All results below come from a machine-learned surrogate that estimates what the named method would give; none is a calculation or measurement. Some random noise has been added.

ML-estimated r2SCAN puts the best-site segregation energy (interface minus semiconductor interior) for a single Pd interstitial at the buried interface of Ni3Ge (Cu3Au type)-covered Si(111) (remark: an idealized interface) at -1.6 eV.
In the ML-estimated r2SCAN description of K (bcc) on Si(001) with an extra Mo atom between lattice sites at the interface (remark: an idealized interface), the interface segregation energy is -0.52 eV.
Q: What is the ML-estimated r2SCAN solute segregation energy (energy with the dopant at its preferred interface site less that with it in the semiconductor) for a substitutional Be atom in the interfacial region of HfN/SiGe(110) (remark: an idealized interface)? A: 0.2 eV.
Next is the S interstitial located at the Ge(001)/La boundary (remark: an idealized interface), where ML-estimated r2SCAN puts the interface segregation energy (referenced to the dopant inside the semiconductor, negative if the best interface site attracts it) at about -4.32 eV.
For reference, the ML-estimated r2SCAN minimum segregation energy (interface minus semiconductor interior, at the most favourable site) for the Ir2Si/Si(110) heterointerface hosting an extra Nb atom between lattice sites (remark: an idealized interface) is -2.65 eV.
For reference, the ML-estimated r2SCAN best-site segregation energy for an interface between NbIr and SiGe(001) containing an interstitial Ru atom (remark: an idealized interface) is -2.1 eV.
The table lists the ML-estimated r2SCAN interface segregation energy (referenced to the dopant inside the semiconductor, negative if the best interface site attracts it) for the IrSi/Si(110) heterointerface hosting C substituting for Si (remark: an idealized interface) as 0.36 eV.
Note on the Mo_i defect at the buried interface of Ti2Pd (relaxed from COD 1522585)-covered Ge(111) (remark: an idealized interface): segregation energy (final minus initial energy as the dopant leaves the semiconductor interior for the best interface site) with ML-estimated r2SCAN is about -2.61 eV.
For the segregation energy of TaSi2 (CrSi2 type) on SiGe(110) with one B atom in an interstitial position at the interface (remark: an idealized interface), ML-estimated r2SCAN yields -3.2 eV.
For the segregation energy (energy change on moving the dopant from inside the semiconductor to its most stable interface site) for an interface between amorphous Al2Hf2O7 and Si(001) containing one B atom in place of a host Si atom (remark: an idealized interface; a learned potential made the glass), the ML-estimated r2SCAN value is -0.6 eV.
